Machine-learning estimates, not calculations

Task: estimate the ML-predicted HSE result for Ba on Hf's site next to interstitial Cu in HfO2 [Pca21].
Answer: binding energy Eb (neutral pair from neutral constituents, positive means attraction) 5.54 eV

Task: estimate the surrogate HSE result for Be on Si's site next to interstitial K in 4H-SiC [P63mc].
Answer: binding energy Eb (p-type limit, EF = Ev, positive means attraction) 0.83 eV

Q: What does estimated HSE give for the Si–C complex (Si_i–C_Si) in diamond cubic Si?
A: The binding energy Eb (neutral pair from neutral constituents, positive means attraction) is 1.39 eV.